Estimated by a model fitted to DFT

{"formula": "4H-SiC", "case": "Al on the Si site paired with an Al_Si substitution", "xc": "ML-predicted HSE06", "binding energy at E_F = the conduction band's bottom [eV]": -0.52}
{"formula": "monoclinic HfO2", "case": "In on Hf's site next to O on Hf's site", "xc": "surrogate HSE06", "binding energy (positive if they attract) (In_Hf(-1) + O_Hf(0) → In_Hf–O_Hf(-1)) [eV]": 0.32}